Values estimated by a neural network for known or invented materials (not first-principles results)

compound, space group, theory, remark, result
MgScTi2Cu4Sn4, Pmm2, ML-r²SCAN, -, Drude plasma energy ħΩ_p 2.18 eV
Cl in Au at 450 K, -, ML-r²SCAN, -, grain boundary segregation free energy -0.56 eV
Ag0.64Gd0.36 glass, -, ML-r²SCAN, a learned potential made the glass, static dielectric constant ε0 17.3
C11H13N2O5AsZn, P21, ML-HSE06, -, estimated VBM–CBM gap 4.62 eV